Surrogate-model predictions

## η′-Cu$_6$Sn$_5$ (001) with a tetragonal WSi$_2$ (101) overlayer
surrogate r2SCAN+rVV10 results
work of separation: 2.3 J/m²

## matlockite-type PbBrF (001) with a body-centered tetragonal In (001) overlayer
surrogate r2SCAN+rVV10 results
remark: this method failed a lab check: work of separation
work of separation: 0.3 J/m²

## tetragonal Ta$_5$Ge$_3$ (110) with an orthorhombic Pd$_7$Se$_4$ (010) overlayer
surrogate r2SCAN+rVV10 results
work of separation: 3.7 J/m²

## wurtzite-derived Mg$_2$PN$_3$ (100) with a CsCl-type ThTe (111) overlayer
surrogate r2SCAN+rVV10 results
remark: this method failed a lab check: work of separation
work of separation: 1.5 J/m²

## hexagonal FeSn (10$\bar{1}$0) with a hexagonal Ti$_2$AlC (0001) overlayer
surrogate r2SCAN+rVV10 results
work of separation: 3.3 J/m²

## tetragonal CuAu (101) with a trigonal Co$_2$AlSi$_2$ (11$\bar{2}$0) overlayer
surrogate r2SCAN+rVV10 results
work of separation: 2.7 J/m²

## rhombohedral Ti$_5$Al$_2$C$_3$ (0001) with a cubic HfN (100) overlayer
surrogate r2SCAN+rVV10 results
work of separation: 2.6 J/m²

## CsCl-type LiTl (110) with a hexagonal WC (10$\bar{1}$0) overlayer
surrogate r2SCAN+rVV10 results
work of separation: 2 J/m²

## cubic Rb$_2$SnCl$_6$ (111) with a rhombohedral RbDyO$_2$ (0001) overlayer
surrogate r2SCAN+rVV10 results
work of separation: 0.3 J/m²

## face-centered cubic Ni (110) with a cubic Ca (111) overlayer
surrogate r2SCAN+rVV10 results
work of separation: 3.1 J/m²

## rhombohedral LaCuO$_3$ (11$\bar{2}$0) with an antifluorite Ir$_2$P (110) overlayer
surrogate r2SCAN+rVV10 results
work of separation: 2.1 J/m²

## monoclinic ScTaO$_4$ (010) with a face-centered cubic Ag (110) overlayer
surrogate r2SCAN+rVV10 results
remark: this method failed a lab check: work of separation
work of separation: 0.7 J/m²

## tetragonal Ba$_3$In$_2$O$_6$ (001) with a cubic PbSe (110) overlayer
surrogate r2SCAN+rVV10 results
work of separation: 0.5 J/m²

## hexagonal MgTe (11$\bar{2}$0) with a trigonal ThCu$_2$P$_2$ (10$\bar{1}$1) overlayer
surrogate r2SCAN+rVV10 results
work of separation: 0.4 J/m²

## cubic ZrB$_{12}$ (111) with a tetragonal MnPd (110) overlayer
surrogate r2SCAN+rVV10 results
work of separation: 4 J/m²

## orthorhombic BaCu$_2$Se$_2$ (001) with a fcc Pb (111) overlayer
surrogate r2SCAN+rVV10 results
remark: this method failed a lab check: work of separation
work of separation: 1.1 J/m²